# A fitted model's guesses for known or invented materials

When the GaBN2(210) surface (space group Pna21) is calculated with ML-r2SCAN, the surface energy γ is 1.7 J/m2.